Estimates from a network trained on simulations for possibly hypothetical materials

compound & space group & functional & hole mass [m_e] \\
\hline
KPaOSe2 & P4/mmm, tetragonal & ML-DFT-r2SCAN & 0.49 \\
Cs12Br13 & C2/m, monoclinic & ML-r2SCAN+rVV10 & 8.8 \\